# Learned estimates of DFT results for known or invented materials (not first-principles results)

1. orthorhombic potassium zirconium palladium fluoride K3Zr2Pd3F23 [No. 39]: ML-r2SCAN mean electron effective mass 5.2 m_e
2. Pb2CdO2IF [Cm]: ML-r²SCAN+rVV10 mean electron effective mass 0.51 m_e
3. monoclinic FO3SeY [No. 14]: ML-r2SCAN mean electron effective mass 1.87 m_e
4. LiMgCd2ZnAlS6 [P1]: ML-r²SCAN+rVV10 mean electron effective mass 0.270 m_e
5. tetragonal strontium chromium oxide Sr2CrO5 [No. 107]: ML-r2SCAN mean electron effective mass 7.1 m_e
6. Ba2CoTeO6 [P21/c]: ML-r²SCAN+U mean electron effective mass 0.47 m_e
7. trigonal magnesium zinc selenide MgZnSe2 [No. 156]: ML-r²SCAN+rVV10 mean electron effective mass 0.169 m_e
8. trigonal cesium thorium arsenide CsTh2As3 [No. 164]: ML-r2SCAN mean electron effective mass 0.48 m_e
9. CaBe2Sb2 [P-3m1]: ML-r²SCAN+rVV10 mean electron effective mass 0.35 m_e
10. monoclinic C6Cl7NS [No. 7]: ML-r²SCAN+rVV10 mean electron effective mass 4.3 m_e
11. triclinic Ag6Br2SSe [No. 1]: ML-r2SCAN mean electron effective mass 0.252 m_e
12. orthorhombic As8Ba3Cd3Rb2Sr5 [No. 36]: ML-r²SCAN+rVV10 mean electron effective mass 0.212 m_e